Calculated results with some random noise added

Calculations on the nearest-neighbour configuration of N on the O sublattice and a single Mg atom replacing Hf in HfO2 (Pca21) with approximate HSE06 yield a fixed-charge binding energy for Mg_Hf(-1) + N_O(+3) → Mg_Hf–N_O(+2) of 3.63 eV.
Calculations on the first-neighbour pair formed by the O_N substitutional defect and a single C atom replacing Si in β-Si3N4 with approximate HSE06 (remark: some electrons of C_Si–O_N(-3) may be the host's own; the host may rearrange around O_N(-1)) yield a stabilization energy of the pair in C_Si(-2) + O_N(-1) → C_Si–O_N(-3) of 1.1 eV.
With approximate HSE06, we obtain for a complex of As replacing a Si atom and N in place of one C atom in 4H-SiC (P63mc) a +2/+1 transition level relative to the CBM (downward) of 1.75 eV.
Calculations on an extra, interstitial chlorine atom beside an arsenic atom occupying a silicon site in silicon with approximate HSE06 yield a pair binding energy at total charge +2 of -0.09 eV.
With approximate HSE06, we obtain for the Zr-on-Al substitution as a nearest neighbour of Ga occupying one Al site in wurtzite AlN a complex binding energy, Ga_Al(0) + Zr_Al(+1) → Ga_Al–Zr_Al(+1) of -0.19 eV.
Calculations on a Si atom occupying a Zr site paired with a missing O atom in monoclinic ZrO2 (P21/c) with approximate HSE06 yield a binding energy (positive if they attract) (Si_Zr(-1) + v_O(0) → Si_Zr–v_O(-1)) of 1.34 eV.
Calculations on the O vacancy beside substitutional N on the O sublattice in rhombohedral LaAlO3 with approximate HSE06 yield a binding energy of the complex formed via N_O(0) + v_O(+2) → N_O–v_O(+2) of 0.63 eV.
With approximate HSE06, we obtain for the Fe_Ga-Li_Ga complex in wurtzite GaN a pair binding energy for a Fermi level at the valence band's top of 0.56 eV.
Calculations on a Be_Ga substitution paired with N substituting for O in β-Ga2O3 with approximate HSE06 yield a -1/-2 level relative to the VBM of 3.41 eV.
With approximate HSE06, we obtain for F on O's site next to Y on Al's site in alpha-Al2O3 (R-3c) (remark: some electrons of F_O–Y_Al(-2) may be the host's own) a thermodynamic -1/-2 level above the valence band of 6.85 eV.
Calculations on interstitial Fe in charge state 0 in HfSiO4 (zircon-type, unpaired electrons: 2) with approximate r2SCAN yield a migration barrier (along [0 0 1]) of 0.89 eV.
With approximate HSE06, we obtain for one F atom in place of a host S atom as a nearest neighbour of a single W atom replacing Mo in bulk 2H-MoS2 a binding energy (positive if they attract) (F_S(0) + W_Mo(0) → F_S–W_Mo(0)) of 0.15 eV.